Estimated by a model fitted to DFT

We ran surrogate DFT-r2SCAN on interstitial chromium diffusion in rhombohedral aluminum(III) oxide (R-3c) (corundum, singly positive) and found that its migration barrier is 3.18 eV.
We ran estimated DFT-r2SCAN on interstitial manganese diffusion in hexagonal carborundum (P63mc) (4H, triply positive) and found that its migration barrier is 2.96 eV.